Machine-learning estimates for known or invented materials (not first-principles results)

a-Zr₀.₅₂Si₀.₂₆Mg₀.₁₆Al₀.₀₆O₁.₀₀₁N₀.₅₃₉
functional: ML-r²SCAN+rVV10
remark: a learned potential made the glass
formation energy relative to the pure elements: -2.64 eV/atom

amorphous Hf60Sc40 oxide
functional: ML-r²SCAN+rVV10
remark: a learned potential made the glass
formation energy relative to the pure elements: -3.77 eV/atom

amorphous 40.6Al₂O₃–55.1GeO₂–4.3La₂O₃ (mol%)
functional: ML-r²SCAN+rVV10
remark: a learned potential made the glass
formation energy relative to the pure elements: -2.64 eV/atom

amorphous 64In₂O₃–24.6HfO₂–11.4Al₂O₃ (mol%)
functional: ML-r²SCAN+rVV10
remark: a learned potential made the glass
formation energy relative to the pure elements: -2.27 eV/atom

amorphous P11Sb7S82
functional: ML-r²SCAN+rVV10
remark: a learned potential made the glass
formation energy relative to the pure elements: -0.04 eV/atom

amorphous 85.1BaO–14.9Al₂O₃ (mol%)
functional: ML-r²SCAN+rVV10
remark: a learned potential made the glass
formation energy relative to the pure elements: -3.04 eV/atom

amorphous Hf48Sc28Si24 oxide
functional: ML-r²SCAN+rVV10
remark: a learned potential made the glass
formation energy relative to the pure elements: -3.55 eV/atom

amorphous 76ZrO₂–16SiO₂–8SrO (mol%)
functional: ML-r²SCAN+rVV10
remark: a learned potential made the glass
formation energy relative to the pure elements: -3.53 eV/atom

amorphous Sn90As6Zr4 oxide
functional: ML-r²SCAN+rVV10
remark: a learned potential made the glass
formation energy relative to the pure elements: -1.79 eV/atom

amorphous La72Ti28 oxide
functional: ML-r²SCAN+rVV10
remark: a learned potential made the glass
formation energy relative to the pure elements: -3.66 eV/atom

amorphous 69.2ZnO–22.7SnO₂–8.1Ga₂O₃ (mol%)
functional: ML-r²SCAN+rVV10
remark: a learned potential made the glass
formation energy relative to the pure elements: -1.69 eV/atom

amorphous 80TiO₂–11.1Ta₂O₅–8.9SiO₂ (mol%)
functional: ML-r²SCAN+rVV10
remark: a learned potential made the glass
formation energy relative to the pure elements: -3.20 eV/atom

amorphous Al40S32Te28
functional: ML-r²SCAN+rVV10
remark: a learned potential made the glass
formation energy relative to the pure elements: -0.74 eV/atom

a-Bi₀.₇₆W₀.₂₄O₀.₆₇₄N₀.₇₉₁
functional: ML-r²SCAN+rVV10
remark: a learned potential made the glass
formation energy relative to the pure elements: -0.89 eV/atom

amorphous 74.2SiO₂–25.8Al₂O₃ (mol%)
functional: ML-r²SCAN+rVV10
remark: a learned potential made the glass
formation energy relative to the pure elements: -3.02 eV/atom

amorphous Sn63Si37 oxide
functional: ML-r²SCAN+rVV10
remark: a learned potential made the glass
formation energy relative to the pure elements: -2.13 eV/atom